Surrogate-model predictions

Formula	Space group	Case	Functional	Migration barrier [eV]
rhombohedral TaLiO3	R3c	Zr diffusing interstitially, rhombohedral, q = +4	estimated r2SCAN	2.54
cubic CaF2	Fm-3m	migration of the Sc_Ca–V_Ca pair, fluorite-type, q = -1	ML-r2SCAN	2.2
SiC	P63mc	Fe migration by the vacancy mechanism, 4H, on Si's site, paired with a vacancy of Si, charge 0	ML-predicted HSE06	5.11
In2O3	Ia-3	Pd migration by the interstitial mechanism, bixbyite, charge 0	ML-estimated r2SCAN	0.75
WSe2	P63/mmc	Be migration by the interstitial mechanism, bulk 2H, charge +2	estimated r2SCAN	0.84
cubic GaSb	F-43m	Be diffusing interstitially, zinc-blende, q = 0	ML-estimated r2SCAN	0.68
ZrO2	P42/nmc	Sc migration by the vacancy mechanism, tetragonal, on Zr's site, paired with a vacancy of Zr, charge -5	surrogate r2SCAN	2.93
cubic BN	F-43m	Co diffusing interstitially, zinc-blende, q = +3	ML-r2SCAN	3.11
cubic Al5Y3O12	Ia-3d	Hf diffusing interstitially, garnet, q = +4	estimated HSE06	1.66
cubic C	Fd-3m	Be diffusing interstitially, diamond-cubic, q = +2	ML-estimated HSE06	1.39
Cu2O	Pn-3m	Ca migration by the interstitial mechanism, cuprite, charge +2	surrogate r2SCAN	0.33
tetragonal TiSrO3	I4/mcm	H diffusing interstitially, tetragonal, q = -1	estimated r2SCAN	0.89